Estimates, from a fitted model

Table. ML-estimated forbidden gap [eV].
Sr2YInS5 = 3.00
LiSmSiO4 = 6.80
Lu4Cu10Ge3O22 = 2.24
MnRe2O6 = 0.59
Na0.95Li0.05NdO2 = 4.94
NaRbSe2 = 1.60
Mg5HgH4S2N3 = 2.87
La2Be2SiSe7 = 2.51
RhFe0.7Si2.3As3 = 0.64
Ba1.8Ca0.2Sb7HO14 = 2.78
Rb0.5K0.5VO3 = 2.98
Be0.44Zn0.56O = 4.83
Na3Rb0.05Tl0.95O2 = 2.23
RbInO3 = 3.01
Bi2Te2.27S0.73 = 0.25
In0.45Ga1.55O3 = 4.21
Mn4Bi2K3 = 0.49
Tl1.9Cs0.1NbCuSe4 = 1.68
RbCe0.94La0.06S2 = 2.52
Ag2Ga2GeTe6 = 0.87
AgCu3AlTe4 = 1.19
Tl0.9In0.93Sn0.07Se2 = 1.57
Ca0.1Sr0.9OHCl = 6.31
GaNbS4 = 1.95